A machine-learned model estimated all of the following values to approximate the stated functional; they are not calculations or measurements. Some random noise has been added.

This section concerns one Sc atom in an interstitial position at the plane of contact between EuSi₂ and Si(110) (remark: an idealized interface), whose segregation energy (best interface site versus semiconductor bulk, negative values favour pile-up) in ML-estimated r²SCAN is -3.6 eV.
For a Fe–Sb defect pair (Fe_i–Sb_Se) in zinc(II) selenide, we find the ML-estimated HSE06 binding energy E_b for neutral defects (> 0 is attractive) to be about 2.6 eV.
ML-estimated HSE06 interstitial binding energy (relative to the existing neutral cluster and a distant neutral interstitial, positive if bound) for the defect in diamond cubic Si (Fd-3m) made by adding the Ta interstitial to a vacant site bordered by three Bi in substitutional positions: 1.5 eV.
We report the ML-estimated r2SCAN+rVV10 separation energy per unit area (after relaxation, impurity kept on the side that minimizes the energy) for a layer of Ni(001) on a substrate of TiO2-terminated BaTiO₃(001) (cubic perovskite type) with Si at 1/2 monolayer coverage sandwiched between them (remark: this method failed a lab check: a work of adhesion's change between two substrates) as 2.03 J/m².
With ML-estimated HSE06, the pairing energy for neutral defects (energy released on pairing) for the complex formed by a substitutional Zr impurity at the Al site and a substitutional Se impurity at the O site (ZrAl–SeO) in corundum (alumina) is -0.04 eV.
For Cd on Si's site next to Nb on Si's site in diamond cubic Si (Fd-3m), ML-estimated HSE06 gives the binding energy (positive if they attract) (between neutral defects) as about 1.0 eV.
In ML-estimated r2SCAN+rVV10, the relaxed adhesion energy (work per area to split the interface, minimized over which surface keeps the impurity) associated with the Ag(111)/La₂SiO₅(1̄01) (X1 oxyorthosilicate type) interface after the addition of 4.8 atoms/nm² of C (remark: this method failed a lab check: a work of adhesion's change between two substrates) is 0.5 J/m².
The ML-estimated HSE06 result for the binding energy of the complex (positive = bound) for neutral pair from neutral constituents of P on Ga's site next to interstitial S in β-Ga2O3 (C2/m) is 1.5 eV.
Within ML-estimated r²SCAN, the segregation energy (energy change on moving the dopant from inside the semiconductor to its most stable interface site) for RhSi on Si(110) with one O atom in an interstitial position at the interface (remark: an idealized interface) comes to -0.68 eV.
In this work, the relaxed adhesion energy (work per area to split the interface, minimized over which surface keeps the impurity) for the RuAl(110)/YF₃(001) (β-YF3 type) boundary decorated with an amount of C equivalent to 0.57 ML (remark: this method failed a lab check: a work of adhesion's change between two substrates) at the ML-estimated r2SCAN+rVV10 level is about 0.98 J/m².
Our ML-estimated HSE06 estimate of the binding energy (positive if they attract) (between neutral defects) for a H–Mg defect pair (H_{S}–Mg_{W}) in 2H-tungsten disulphide (P63/mmc, #194) is 1.46 eV.
Entry for the TiN(001)-on-PtSi(111) (MnP type) interface carrying an amount of S equivalent to 1/3 ML (remark: this method has passed no lab check, and failed one on pairs that react): ML-estimated r2SCAN+rVV10 impurity-modified work of separation = about 1.4 J/m².
